Estimated by a model fitted to DFT

| Crystal | Space group | System | Method | Remark | Result |
|---|---|---|---|---|---|
| α-Al2O3 | - | Cu_i interstitial paired with an extra, interstitial iron atom | ML-predicted HSE06 | shallow levels aren't counted | thermodynamic +1/-1 level above the valence band 7.06 eV |
| silicon | - | nearest-neighbor pair of chlorine at a silicon site and carbon at a silicon site | estimated HSE06 | shallow levels aren't counted | thermodynamic charge transition level (+2/+1) from the valence band 0.24 eV |
| 4H-SiC | - | In in interstitial configuration in the +1 charge state | ML-r2SCAN | - | energy barrier for diffusion (excluding formation) 2.25 eV |
| HfO2 | Pca21 | calcium at a hafnium site next to a chromium atom at an interstitial site | ML-estimated HSE06 | - | binding energy (positive if they attract) (Ca_Hf(0) + Cr_i(+3) → Ca_Hf–Cr_i(+3)) 1.39 eV |
| wurtzite ZnO | - | one B atom in place of a host Zn atom paired with B substituting for Zn at nearest-neighbour distance | ML-predicted HSE06 | - | fixed-charge binding energy for B_Zn(+1) + B_Zn(+1) → B_Zn–B_Zn(+2) -0.13 eV |
| monoclinic ZrO2 | - | Y_Zr-C_i pair | estimated HSE06 | shallow levels aren't counted | -2/-3 level relative to the VBM 3.86 eV |
| hexagonal GaN | - | Re on the Ga site next to an O_i interstitial | ML-estimated HSE06 | - | defect-pair binding energy for Re_Ga(+1) + O_i(0) → Re_Ga–O_i(+1) 0.98 eV |
| beta-Si3N4 | P63/m | nearest-neighbour pair of the Ca-on-Si substitution and the Te_N substitutional defect | estimated HSE06 | - | binding energy of the -1 complex 1.92 eV |
| ZrSiO4 | I41/amd | Sb migration by the interstitial mechanism, zircon-type, charge -1 | surrogate HSE06 | - | energy barrier for diffusion (excluding formation) 0.54 eV |
| zinc-blende GaSb | - | Be at a site normally held by Ga adjacent to Ag occupying one Ga site | estimated HSE06 | shallow levels aren't counted | transition level for 0/-1 relative to the VBM 0.08 eV |
| 2H-WSe2 | - | 1NN complex of the Al_W substitutional defect with one Ni atom in an interstitial position | ML-HSE06 | shallow levels aren't counted | 0/-1 level below the conduction band minimum 1.35 eV |
| bixbyite In2O3 | Ia-3 | interstitial Cu atom adjacent to Re substituting for In | estimated HSE06 | shallow levels aren't counted | ε(+3/+2) − E_V 1.84 eV |
| ZnTe | - | diffusing Mo interstitials carrying total charge +1, zinc-blende | ML-r2SCAN | - | migration enthalpy 1.07 eV |
| Ga2O3 | - | Sb on interstitial sites with charge +1, β-phase | ML-predicted HSE06 | - | diffusion barrier 0.55 eV |
| rutile TiO2 | - | Ca on Ti's site next to Sr on Ti's site | ML-HSE06 | shallow levels aren't counted | +1/0 thermodynamic level (from VBM) 0.37 eV |
| SiGe, ordered as zinc blende (the real alloy is random) | - | first-neighbour pair formed by Ba occupying one Si site and one F atom in an interstitial position | ML-estimated HSE06 | - | binding energy (positive if they attract) (Ba_Si(0) + F_i(-1) → Ba_Si–F_i(-1)) 0.98 eV |
| bulk 2H-WS2 | - | one F atom in place of a host S atom immediately neighbouring In at a site normally held by W | surrogate HSE06 | - | binding energy evaluated at the valence band's top 1.35 eV |
| rhombohedral LaAlO3 | R-3c | Ge on La's site next to W on La's site | estimated HSE06 | - | fixed-charge binding energy (q = -4) 0.79 eV |
| bulk 2H-MoS2 | - | substitutional Ti on the Mo sublattice next to a Fe interstitial | ML-HSE06 | - | binding energy (positive if they attract) (between neutral defects) 2.76 eV |
| tetragonal GeO2 | - | interstitial Mn atom as a nearest neighbour of a vacancy left by a missing Ge atom | ML-estimated HSE06 | - | pair binding energy (v_Ge(-3) + Mn_i(+2) → v_Ge–Mn_i(-1)) 5.84 eV |
| zinc-blende GaAs | - | S on As's site next to interstitial Li | ML-predicted HSE06 | - | complex binding energy with E_F at the conduction band's bottom -0.03 eV |
| diamond | - | Pd_C-Zn_C complex | ML-estimated HSE06 | - | complex binding energy, Pd_C(+1) + Zn_C(+1) → Pd_C–Zn_C(+2) 4.99 eV |
| tetragonal SrTiO3 | I4/mcm | P substituting for Ti directly beside C on the Ti sublattice | ML-predicted HSE06 | shallow levels aren't counted | energy of the +1/-1 transition below the conduction band bottom 0.13 eV |
| sinoite (Si2N2O) | - | Cl_N-Nb_Si pair | ML-predicted HSE06 | - | binding energy (positive if they attract) (Cl_N(-2) + Nb_Si(-1) → Cl_N–Nb_Si(-3)) -0.05 eV |
| zinc-blende CdTe | - | interstitial Mo atom carrying total charge 0 | ML-predicted HSE06 | - | kinetic barrier to long-range diffusion 0.87 eV |
| hafnon, HfSiO4 | - | Cd_Hf-Te_O complex | ML-HSE06 | shallow levels aren't counted | 0/-1 charge-state transition energy above the VBM 2.7 eV |
| α-quartz SiO2 | - | first-neighbour pair formed by Ca at a site normally held by Si and a vacant O site | ML-HSE06 | - | binding energy (positive if they attract) (Fermi level at the valence band's top) 2.19 eV |
| wurtzite BeO | - | Te substituting O and migrating via a O vacancy with charge -2 | surrogate r2SCAN | - | rate-limiting migration barrier 5.58 eV |
| HfZrO4 | Pc | Ga on Hf's site next to interstitial H, an ordered alloy | ML-HSE06 | - | neutral binding energy 5.02 eV |
| cubic ZnS | - | complex of a chlorine atom occupying a sulfur site and manganese on the zinc site | ML-estimated HSE06 | - | binding energy of the pair in charge state 0 0.93 eV |
| InGaAs2 | P-4m2 | migration of interstitial Ba, ordered zinc-blende, charge +2 | ML-HSE06 | - | migration barrier 1.24 eV |
| periclase (MgO) | - | Zr at a Mg site beside Na replacing a Mg atom | ML-predicted HSE06 | - | energy lowering upon pairing, Na_Mg(-1) + Zr_Mg(0) → Na_Mg–Zr_Mg(-1) 0.12 eV |